Surrogate-model predictions

Calculations on a complex of an Al atom occupying a Hf lattice site and a N interstitial in baddeleyite-type hafnia with ML-predicted DFT-HSE06 (remark: shallow levels aren't counted) yield a charge-state transition level (4+/2+) under the CBM of 5.26 eV. Calculations on migration of the Li_N–V_N pair in rock salt titanium mononitride with surrogate DFT-r2SCAN yield a migration barrier of 3.38 eV. With surrogate DFT-HSE06, we obtain for Sc on Al's site next to a vacancy of La in rhombohedral LaAlO3 (space group R-3c) a pairing energy (energy released on pairing) for EF = Ev + Eg/2 of 0.07 eV. With ML-DFT-HSE06, we obtain for Mo on Al's site next to interstitial Mn in alpha-Al2O3 (space group R-3c) (remark: shallow levels aren't counted) a charge-state transition level (5+/4+) referenced to the VBM of 0.88 eV. With ML-estimated DFT-HSE06, we obtain for Sc interstitial migration in rutile stannic oxide (charge state +3) a migration barrier of 0.54 eV. With ML-DFT-r2SCAN, we obtain for N interstitial migration in zinc blende cadmium telluride (charge state -1) a migration barrier of 0.91 eV. Calculations on La interstitial migration in ordered zinc blende SiGe (charge state +3) with ML-predicted DFT-r2SCAN yield a migration barrier of 1.75 eV. With estimated DFT-HSE06, we obtain for a complex of a F atom occupying an O lattice site and a Te atom occupying an O lattice site in HZO (space group Pc, no. 7) (ordered alloy structure) a pairing energy (energy released on pairing) for F_O• + Te_O•••• → (F_O–Te_O)••••• of -0.22 eV. Calculations on a complex of a Cd atom occupying a Zn lattice site and a Cu atom occupying a Zn lattice site in zincite (zinc(II) oxide) with surrogate DFT-HSE06 (remark: shallow levels aren't counted) yield a charge-state transition level (+/0) referenced to the VBM of 0.37 eV. Calculations on a complex of a F atom occupying an As lattice site and an In atom occupying a Ga lattice site in zinc blende gallium(III) arsenide (space group F-43m, no. 216) with ML-DFT-HSE06 (remark: shallow levels aren't counted) yield a charge-state transition level (0/2-) referenced to the VBM of 1.29 eV. With estimated DFT-HSE06, we obtain for a complex of a F atom occupying an O lattice site and a Mg atom occupying a Ti lattice site in anatase (titania) (remark: shallow levels aren't counted) a charge-state transition level (2+/+) referenced to the VBM of 0.67 eV. Calculations on a complex of a Lu atom occupying a Si lattice site and a Cu interstitial in 4H-silicon carbide with ML-predicted DFT-HSE06 yield a pairing energy (energy released on pairing) for Lu_Si′ + Cu_i• → (Lu_Si–Cu_i)× of 1.03 eV. Calculations on a complex of a B atom occupying a Ga lattice site and a Cr interstitial in wurtzite gallium(III) nitride with ML-predicted DFT-HSE06 (remark: shallow levels aren't counted) yield a charge-state transition level (2+/+) referenced to the VBM of 1.87 eV. With ML-DFT-HSE06, we obtain for a complex of an Ag atom occupying a Be lattice site and a Zn atom occupying a Be lattice site in bromellite (beryllia) a pairing energy (energy released on pairing) for Ag_Be× + Zn_Be• → (Ag_Be–Zn_Be)• of 0.29 eV. With surrogate DFT-HSE06, we obtain for Fe on Mg's site next to Ti on Mg's site in MgO (space group Fm-3m) (remark: shallow levels aren't counted) a charge-state transition level (2+/+) referenced to the VBM of 3.09 eV. With estimated DFT-HSE06, we obtain for interstitial Cl next to interstitial Mn in C (space group Fd-3m) a pairing energy (energy released on pairing) for n-type limit, EF = Ec of 1.96 eV. Calculations on a complex of a Mo atom occupying an In lattice site and a Mo atom occupying an In lattice site in bixbyite indium(III) oxide with ML-DFT-HSE06 yield a pairing energy (energy released on pairing) for neutral pair from neutral constituents of -0.67 eV. With ML-predicted DFT-HSE06, we obtain for a complex of a Li atom occupying a Ga lattice site and a C interstitial in beta-gallium(III) oxide (remark: shallow levels aren't counted) a charge-state transition level (2+/+) referenced to the VBM of 1.19 eV. With estimated DFT-r2SCAN, we obtain for Pd interstitial migration in hexagonal lanthana (charge state +2) a migration barrier of 1.56 eV. Calculations on Zn interstitial migration in β-silicon nitride (charge state +2) with ML-predicted DFT-r2SCAN yield a migration barrier of 0.04 eV. With ML-estimated DFT-HSE06, we obtain for a complex of a Si atom occupying an O lattice site and a Cu interstitial in bixbyite yttria (remark: shallow levels aren't counted) a charge-state transition level (5+/3+) referenced to the VBM of 2.29 eV. Calculations on Ge interstitial migration in zircon-type hafnium orthosilicate (charge state +2) with surrogate DFT-r2SCAN yield a migration barrier of 0.74 eV. With estimated DFT-HSE06, we obtain for a complex of an As atom occupying a Zr lattice site and a Cu atom occupying a Zr lattice site in monoclinic zirconium dioxide (space group P21/c, no. 14) a pairing energy (energy released on pairing) for As_Zr• + Cu_Zr′′ → (As_Zr–Cu_Zr)′ of 0.93 eV. Calculations on N migration by the interstitial mechanism in SnO (space group P4/nmm) (tetragonal, charge +1) with ML-estimated DFT-r2SCAN yield a migration barrier of 1.28 eV.